Learned estimates of DFT results for materials that may not exist.

an ML model of a dielectric-dependent hybrid + spin-orbit coupling gives the β-AlIn0.5Ga0.5O3–β-Al2O3 heterointerface, strained to β-Al0.75In0.5Ga0.75O3 (−201) (remark: this method failed a lab check) a conduction-band edge of β-Al2O3 above that of β-AlIn0.5Ga0.5O3 of 1.26 eV.
ML-DFT (r2SCAN) predicts that the (0001) surface of Bi6MoO12 (R-3) (from the bulk band edges) has an ionization potential (IP) of 5.77 eV.